Within ML-r²SCAN with hybrid band edges, amorphous Sr2P2O7/GaN (remark: a learned potential made the glass; this method failed a lab check) is found to have an electron tunneling barrier of 3.16 eV.

amorphous SnxGe1−xO2 (x = 0.7)/GaN was studied in ML-r²SCAN with hybrid band edges (remark: a learned potential made the glass; this method failed a lab check), where its electron tunneling barrier equals -0.88 eV.

amorphous Si0.9Ba0.1O1.9/single-layer WSe2 was studied in ML-r²SCAN with hybrid band edges (remark: a learned potential made the glass; this method failed a lab check), where its electron tunneling barrier equals 2.05 eV.

Within ML-r²SCAN with hybrid band edges, amorphous Sc0.8Ti0.2O1.6/4H-SiC (remark: a learned potential made the glass; this method failed a lab check) is found to have an electron tunneling barrier of 0.18 eV.

amorphous Be2La2O5 on GaN was studied in ML-r²SCAN with hybrid band edges (remark: a learned potential made the glass; this method failed a lab check), where its electron tunneling barrier equals 1.91 eV.

amorphous MgxBa1−xO (x = 0.8)/Si was studied in ML-r²SCAN with hybrid band edges (remark: a learned potential made the glass; this method failed a lab check), where its electron tunneling barrier equals 1.43 eV.

amorphous Nd0.9Tb0.1O1.5/Ge was studied in ML-r²SCAN with hybrid band edges (remark: a learned potential made the glass; this method failed a lab check; 4f levels left out), where its electron tunneling barrier equals 2.46 eV.

Within ML-r²SCAN with hybrid band edges, amorphous Pr2O3/single-layer WSe2 (remark: a learned potential made the glass; this method failed a lab check; 4f levels left out) is found to have an electron tunneling barrier of 2.82 eV.